A fitted model's guesses.

With ML-hybrid DFT (HSE06), we obtain for orthorhombic Na2AgBr2Cl [Cmc21, orthorhombic] an estimated band gap Eg of 3.94 eV. Calculations on orthorhombic CsZnAuTe2 [Cmme, orthorhombic] with ML-hybrid DFT (HSE06) yield an estimated band gap Eg of 2.14 eV. With ML-hybrid DFT (HSE06), we obtain for tetragonal K6Na3Cl2 [P4/mbm, tetragonal] an estimated band gap Eg of 0.00 eV. With ML-hybrid DFT (HSE06), we obtain for orthorhombic ZnSe2O5 [Pbcn, orthorhombic] an estimated band gap Eg of 4.41 eV. With ML-hybrid DFT (HSE06), we obtain for Na4Ni2Ge23 [P42/mmc] an estimated band gap Eg of 0.00 eV. With ML-DD-r2SCANH with spin-orbit coupling, we obtain for Ba2TiPoO6 [Fm-3m] an estimated band gap Eg of 3.16 eV. With ML-hybrid DFT (HSE06), we obtain for ZrO(NO3)2 [P21] an estimated band gap Eg of 4.93 eV. Calculations on orthorhombic SrMn2O4 [P2221, orthorhombic] with ML-hybrid DFT (HSE06) yield an estimated band gap Eg of 3.49 eV. Calculations on cubic NiCo7O12 [Im-3, cubic] with ML-hybrid DFT (HSE06) yield an estimated band gap Eg of 1.35 eV. Calculations on monoclinic Ag2PtF8 [C2/m, monoclinic] with ML-hybrid DFT (HSE06) yield an estimated band gap Eg of 1.79 eV. Calculations on CaAl2AgF9 [P-1] with ML-hybrid DFT (HSE06) yield an estimated band gap Eg of 5.43 eV. With ML-hybrid DFT (HSE06), we obtain for cubic TaIn15Sb16 [I-43m, cubic] an estimated band gap Eg of 0.45 eV.